Formula & Space group & Method & Remark & Result \\
\hline
Ta$_{2}$Te$_{3}$ bilayer & - & ML-r2SCAN+rVV10 & this method failed a lab check & W$_{sep}$ 0.35 J/m2 \\
triclinic Zr$_{24}$Mn$_{5}$In$_{14}$Pt$_{30}$ & P$\bar{1}$ & ML-r2SCAN & - & ΔH$_{f}$ -0.9 eV/atom \\
monoclinic Nb$_{4}$TlCr$_{4}$BiAs$_{2}$C$_{4}$ & C2 & ML-r2SCAN & - & shear modulus μ 55 GPa \\
TaGeSe$_{5}$ bilayer & - & ML-r2SCAN+rVV10 & this method failed a lab check & W$_{sep}$ 0.32 J/m2 \\
Cr(110)–ML InSe interface & - & ML-r2SCAN+rVV10 & - & unrelaxed work of separation W$_{sep}$ 4.0 J/m2 \\
rhombohedral Sr$_{3}$MgAs$_{6}$O$_{18}$I$_{2}$ & R3 & ML-r2SCAN+rVV10 & - & valence-band hole effective mass 2.8 m0 \\
amorphous Sn32In26Al22Zn20 oxide & - & ML-r2SCAN with HSE06's shift & a learned potential made the glass; this method failed a lab check & estimated E$_{g}$ (Tauc) 2.6 eV \\
Tl in the Cu matrix (T = 900 K) & - & ML-r2SCAN & - & free energy of solute segregation to grain boundaries -0.7 eV \\